Surrogate-model predictions

Within ML-estimated HSE06, the Fe_Al-N_i complex in wurtzite AlN (remark: shallow levels aren't counted) is found to have a position of the 0/-1 level above the VBM of 2.89 eV. Within ML-HSE06, Mo on In's site next to interstitial Ni in c-In2O3 (remark: shallow levels aren't counted) is found to have a +2/+1 thermodynamic level (from VBM) of 2.19 eV. A H_i interstitial beside substitutional Se on the O sublattice in rutile TiO2 was studied in surrogate HSE06, where its defect-pair binding energy for Se_O(+2) + H_i(+1) → Se_O–H_i(+3) equals 0.08 eV. The K interstitial adjacent to a single I atom replacing N in beta-Si3N4 (P63/m) was studied in surrogate HSE06, where its binding energy (positive if they attract) (Fermi level at the valence band's top) equals -0.95 eV. Within ML-estimated HSE06, a nearest-neighbor pair of interstitial O and an extra, interstitial Cu atom in β-Ga2O3 (remark: shallow levels aren't counted) is found to have a +1/0 ionization level above the VBM of 2.66 eV. Within surrogate r2SCAN, the -6 state of vacancy-mediated Zn_Zr (V_Zr partner) in ZrO2 (P42/nmc) (tetragonal) is found to have an activation energy for migration of 2.58 eV. Within estimated HSE06, the F_i-K_i pair in α-quartz SiO2 (remark: shallow levels aren't counted) is found to have a thermodynamic charge transition level (0/-2) from the valence band of 7.41 eV. A single O interstitial and a single Hf vacancy on neighbouring sites in monoclinic HfO2 was studied in ML-predicted HSE06, where its binding energy in the neutral charge state equals 1.94 eV. Substitutional Sr on the Si sublattice beside O in place of one Si atom in silicon was studied in ML-predicted HSE06 (remark: shallow levels aren't counted), where its ε(+2/+1) measured down from the conduction band edge equals 1.07 eV. Within estimated HSE06, Be on In's site next to Mo on In's site in zinc-blende InP (F-43m) is found to have a binding energy with pair and constituents neutral of 1.4 eV. Substitutional Ta on the In site and interstitial Be on neighbouring sites in crystalline InGaZnO4, with Ga and Zn ordered in rows was studied in ML-predicted HSE06, where its binding energy when E_F lies at the valence band's top equals -1.16 eV. The Ni_Ga-Si_Ga complex in zinc-blende GaP was studied in ML-estimated HSE06, where its charge-neutral pair binding energy equals 2.22 eV.